## orthorhombic SrSc2Cr4FeO15 (Pmmm)
ML-r2SCAN+U results
C12: 56 GPa

## rhombohedral Ca3ScSb3 (R-3)
ML-DFT-HSE06 results
estimated direct band gap: 1.3 eV